Estimated by a model fitted to DFT

{"compound": "La(111) on VB(111) (CrB structure)", "method": "ML-r²SCAN+rVV10", "remark": "this method has passed no lab check, and failed one on pairs that react", "work of separation [J/m²]": 3}
{"compound": "LaCu2(0001)/TiGe2(010) interface", "method": "ML-r²SCAN+rVV10", "work of separation [J/m²]": 2.5}
{"compound": "fcc Co(100)/VIr3(100) interface", "method": "ML-r²SCAN+rVV10", "work of separation [J/m²]": 5.4}
{"compound": "TiC(100)/Os(0001) interface", "method": "ML-r²SCAN+rVV10", "work of separation [J/m²]": 3.9}
{"compound": "Sn(100)/La2SiO5(100) (X1 oxyorthosilicate structure) stack", "method": "ML-r²SCAN+rVV10", "remark": "this method failed a lab check: a work of adhesion's change between two substrates", "work of separation [J/m²]": 0.7}
{"compound": "TbHg(111)/Ta2Si(112) interface", "method": "ML-r²SCAN+rVV10", "work of separation [J/m²]": 3.4}
{"compound": "SnO(001)/NaMgF3(101) interface", "method": "ML-r²SCAN+rVV10", "work of separation [J/m²]": 0.3}
{"compound": "P4/mmm FePt(001) on P-43m Cu3VSe4(110)", "method": "ML-r²SCAN+rVV10", "remark": "this method failed a lab check: work of separation", "work of separation [J/m²]": 2.3}
{"compound": "Ru(0001)/LiO(10-10) interface", "method": "ML-r²SCAN+rVV10", "remark": "this method failed a lab check: work of separation", "work of separation [J/m²]": 0.7}
{"compound": "PtGe(101)/Mo2B(101) interface", "method": "ML-r²SCAN+rVV10", "work of separation [J/m²]": 3.6}
{"compound": "LaSe(100)/Pd3Te2(010) interface", "method": "ML-r²SCAN+rVV10", "work of separation [J/m²]": 1.7}
{"compound": "Zn(0001)/YbPd(111) interface", "method": "ML-r²SCAN+rVV10", "work of separation [J/m²]": 2.4}
{"compound": "Fm-3m Rb2TeCl6(111) on P-3m1 CaCd2P2(0001)", "method": "ML-r²SCAN+rVV10", "work of separation [J/m²]": 0.4}
{"compound": "LaPb3(100)/Mo2GaC(0001) interface", "method": "ML-r²SCAN+rVV10", "work of separation [J/m²]": 2.9}
{"compound": "TaS3(10-1)/ZrTe(10-11) interface", "method": "ML-r²SCAN+rVV10", "work of separation [J/m²]": 1.4}
{"compound": "WB(001)/hexagonal CdS(11-20) interface", "method": "ML-r²SCAN+rVV10", "remark": "this method failed a lab check: work of separation", "work of separation [J/m²]": 1.1}
{"compound": "FePt(101)/Ba2ZnN2(110) interface", "method": "ML-r²SCAN+rVV10", "remark": "this method failed a lab check: work of separation", "work of separation [J/m²]": 1.8}
{"compound": "NbIr(110)/hexagonal Si3N4(10-10) interface", "method": "ML-r²SCAN+rVV10", "remark": "this method failed a lab check: work of separation", "work of separation [J/m²]": 3.5}
{"compound": "Re(0001)/B-terminated NbB2(0001) (aluminium diboride structure) stack", "method": "ML-r²SCAN+rVV10", "remark": "this method has passed no lab check, and failed one on pairs that react", "work of separation [J/m²]": 5}
{"compound": "P63/mmc Cd(0001) on I-42d ZnGeP2(110)", "method": "ML-r²SCAN+rVV10", "remark": "this method failed a lab check: work of separation", "work of separation [J/m²]": 0.9}
{"compound": "Fm-3m Pd(111) on P-3m1 BaMg2Bi2(10-11)", "method": "ML-r²SCAN+rVV10", "remark": "this method failed a lab check: work of separation", "work of separation [J/m²]": 2}
{"compound": "ZrH2(101)/Nb5N6(0001) interface", "method": "ML-r²SCAN+rVV10", "work of separation [J/m²]": 1.7}
{"compound": "Zr2InN(0001)/trigonal Pr2O3(0001) interface", "method": "ML-r²SCAN+rVV10", "remark": "this method failed a lab check: work of separation", "work of separation [J/m²]": 2}
{"compound": "cubic GeTe(110)/ZrS3(001) interface", "method": "ML-r²SCAN+rVV10", "work of separation [J/m²]": 0.3}